Mg₂CrN₃ [P1̄] by ML-PBEsol => phonon-limited resistivity at 300 K 85 μΩ cm
Os2In3 [I4/mmm] by ML-r²SCAN => phonon-limited resistivity at 300 K 31.0 μΩ cm
CaNi₂P₂ [P4/mmm] by ML-r²SCAN => phonon-limited resistivity at 300 K 15.9 μΩ cm
Sr3YAl3Ge [P2/m] by ML-r²SCAN => phonon-limited resistivity at 300 K 88 μΩ cm
ScPdBe [Cmcm] by ML-r²SCAN => phonon-limited resistivity at 300 K 22.6 μΩ cm
YZn [Imm2] by ML-PBEsol => phonon-limited resistivity at 300 K 58 μΩ cm
Co₃Si₃GeRh [C222] by ML-r²SCAN => phonon-limited resistivity at 300 K 25.7 μΩ cm
ZnPbSb₂ [I4̄2d] by ML-r²SCAN => phonon-limited resistivity at 300 K 65 μΩ cm
ZrHf₃N₄ [Pm3̄m] by ML-r²SCAN => phonon-limited resistivity at 300 K 14.4 μΩ cm
SrPdGeN [P4/nmm] by ML-r²SCAN => phonon-limited resistivity at 300 K 34.3 μΩ cm
Sr₄SnSbO [Cm] by ML-r²SCAN => phonon-limited resistivity at 300 K 94 μΩ cm
LiIr₂Pd₆Pt₃Au₂ [Cmmm] by ML-PBEsol => phonon-limited resistivity at 300 K 19.3 μΩ cm
Li2IrSi3 [P63/mmc] by ML-PBEsol + spin-orbit coupling => phonon-limited resistivity at 300 K 34.4 μΩ cm
YCo₄B [P6/mmm] by ML-r²SCAN => phonon-limited resistivity at 300 K 32.8 μΩ cm
Pd₄Sb [I4/m] by ML-r²SCAN => phonon-limited resistivity at 300 K 9.1 μΩ cm
GdMgAg [P-62m] by ML-r²SCAN => phonon-limited resistivity at 300 K 50 μΩ cm